A machine-learned model estimated all of the following values to approximate the stated functional; they are not calculations or measurements. Some random noise has been added.

For the nearest-neighbour pair of one C atom in place of a host W atom and an extra Hf atom on the monolayer in monolayer WSe2 (remark: all defects neutral), the defect-defect binding energy expected from ML-predicted HSE06 is about 6.2 eV.
With the ML-predicted HSE06 functional, the E_bind (energy cost of separating the pair) for neutral defects for C on As's site next to O on As's site in zinc-blende AlAs (F-43m) works out to 1.94 eV.
Within the ML-predicted r2SCAN approximation, the dopant segregation energy for substitutional N on the Si site at the interface between Pd (fcc) and Si(111) (remark: an idealized interface) takes the value -2.0 eV.
According to ML-predicted r2SCAN, the segregation energy per atom (most stable interface position minus a position inside the semiconductor) for interstitial Zr in the interfacial region of ScGe (CrB type)/SiGe(001) (remark: an idealized interface) equals -1.67 eV.
The ML-predicted HSE06 value of the trapping energy (energy released when the neutral cluster binds one more neutral interstitial) for a single Cu interstitial trapped by the BiV cluster in Ge is 3.1 eV.
